Estimated by a model fitted to DFT

## 2H-WSe2, complex formed by Al on the W site and H in an interstitial position (Al_W–H_i)
estimated HSE06 results
association energy (neutral pair from neutral constituents, isolated defects minus complex): 1.74 eV

## ZnGaInO4 (space group P2/m, #10), complex formed by Ge on the Ga site and Na on the Zn site (Ge_Ga–Na_Zn), ordered alloy structure
ML-estimated HSE06 results
association energy (Fermi level in the middle of the gap, isolated defects minus complex): 0.43 eV